Machine-learning estimates, not calculations

β-Ga2O3, Fe interstitial beside Zr substituting for Ga; ML-estimated HSE06 (remark: shallow levels aren't counted); transition level above valence band (+3/+2): 1.72 eV
LaAlO3, interstitial Co atoms in charge state +1, rhombohedral; ML-estimated r2SCAN; migration energy: 2.07 eV
ZrO2, mobile interstitial Ta [0], monoclinic; ML-estimated r2SCAN; migration barrier: 2.62 eV
HfO2 [Pca21], one C atom in place of a host O atom in the first coordination shell of Lu substituting for Hf; ML-HSE06 (remark: shallow levels aren't counted); E(0/-1) − E_VBM: 3.34 eV
zinc-blende GaAs, indium replacing a gallium atom beside chlorine replacing an arsenic atom; estimated HSE06 (remark: shallow levels aren't counted); ε(+2/0) measured down from the conduction band edge: 0.46 eV
rock-salt MgO, substitutional Ga on the Mg sublattice paired with interstitial Cu; surrogate HSE06 (remark: shallow levels aren't counted); ε(+2/0) referenced to the valence band edge: 4.93 eV
zinc-blende GaP [F-43m], antimony substituting for gallium beside a Cd_Ga substitution; ML-predicted HSE06 (remark: shallow levels aren't counted); thermodynamic +1/-1 level above the valence band: 1.58 eV
rutile SnO2, complex of substitutional Cu on the Sn sublattice and a Nb atom occupying a Sn site; estimated HSE06 (remark: shallow levels aren't counted); +1/0 transition level relative to the CBM (downward): 2.38 eV
θ-Al2O3, C in place of one Al atom next to a C_Al substitution; ML-HSE06; association energy for C_Al(+1) + C_Al(+1) → C_Al–C_Al(+2): 0.66 eV
wurtzite GaN [P63mc], Cu on Ga's site next to Sn on Ga's site; ML-HSE06 (remark: shallow levels aren't counted); distance of the +1/0 level below the conduction band: 2.91 eV
SiGe, ordered as zinc blende (the real alloy is random), diffusing Mg interstitials [0]; estimated HSE06; diffusion barrier: 1.32 eV
GeO2 [P42/mnm], Cr atom at an interstitial site carrying total charge 0, rutile; surrogate r2SCAN; diffusion barrier: 0.94 eV
4H-SiC, F substituting for C next to substitutional O on the C sublattice; surrogate HSE06; binding energy with pair and constituents neutral: 1.57 eV
YOF, N on interstitial sites, q = -1, rhombohedral; ML-predicted HSE06; energy barrier for diffusion (excluding formation): 1.53 eV
silicon, nearest-neighbor pair of Se replacing a Si atom and substitutional Be on the Si sublattice; ML-estimated HSE06; pair binding energy at total charge 0: 2.11 eV
zinc-blende GaSb, Fe on Ga's site next to Zn on Ga's site; surrogate HSE06 (remark: shallow levels aren't counted); (0/-1) level measured from the valence band maximum: 0.07 eV
zinc-blende AlAs, complex of Fe substituting for Al and H at an interstitial site at nearest-neighbour separation; ML-HSE06; binding energy evaluated at the valence band's top: 0.3 eV
HfZrO4 [Pc], Al on the Hf sublattice in the first coordination shell of Cd occupying one Zr site, an ordered alloy; estimated HSE06; defect-pair binding energy for Al_Hf(-1) + Cd_Zr(-2) → Al_Hf–Cd_Zr(-3): -0.01 eV
InGaZnO4 [P2/m], nearest-neighbor pair of antimony on the indium site and a phosphorus atom occupying an indium site, an ordered alloy; surrogate HSE06; binding energy (positive if they attract) (between neutral defects): 0.45 eV
wurtzite AlN [P63mc], Cl occupying one N site as a nearest neighbour of As on the N sublattice; ML-predicted HSE06 (remark: shallow levels aren't counted); transition level above valence band (+3/+2): 0.48 eV
zincite (ZnO), nearest-neighbor pair of a Zn vacancy and La on the Zn site; ML-estimated HSE06 (remark: shallow levels aren't counted); position of the 0/-1 level above the VBM: 0.78 eV
cuprite Cu2O, Al interstitial [+1]; ML-r2SCAN; kinetic barrier to long-range diffusion: 0.82 eV
hexagonal La2O3, nearest-neighbor pair of a N_i interstitial and an extra, interstitial H atom; ML-predicted HSE06 (remark: shallow levels aren't counted); 0/-2 ionization level above the VBM: 3.68 eV
sinoite (Si2N2O), complex of substitutional manganese on the silicon sublattice and niobium on the silicon site; ML-HSE06; binding energy associated with Mn_Si(0) + Nb_Si(+1) → Mn_Si–Nb_Si(+1): 0.39 eV
YF3 [Pnma], Au migration by the interstitial mechanism, orthorhombic, charge -1; estimated r2SCAN; kinetic barrier to long-range diffusion: 0.92 eV
cubic BN, C_B-Zn_B pair; estimated HSE06 (remark: shallow levels aren't counted); E(+1/0) − E_VBM: 0.29 eV
CaF2, Zr_Ca–V_Ca complex in charge state 0, fluorite-type; estimated r2SCAN; rate-limiting migration barrier: 2.51 eV
bulk 2H-MoS2, complex of tin on the molybdenum site and interstitial fluorine; surrogate HSE06; binding energy associated with Sn_Mo(0) + F_i(-1) → Sn_Mo–F_i(-1): 0.2 eV
C [Fd-3m], Cu in interstitial configuration in the -1 charge state, diamond-cubic; estimated HSE06; migration barrier: 2.44 eV
rutile TiO2, single As atom replacing Ti adjacent to the F_O substitutional defect; ML-HSE06; complex binding energy, As_Ti(+1) + F_O(+1) → As_Ti–F_O(+2): 0.02 eV
α-quartz SiO2, Ga on Si's site next to Sc on Si's site; ML-HSE06; binding energy (positive if they attract) (Ga_Si(0) + Sc_Si(+1) → Ga_Si–Sc_Si(+1)): 1.03 eV
zircon-type HfSiO4, extra Cl atom between lattice sites immediately neighbouring one Fe atom in place of a host Hf atom; surrogate HSE06 (remark: shallow levels aren't counted); position of the -2/-3 level above the VBM: 5.02 eV